Estimated by a model fitted to DFT

ML-estimated HSE06 gives the C-on-O substitution and Be at a site normally held by Hf side by side in monoclinic HfO2 a charge-neutral pair binding energy of 6.41 eV.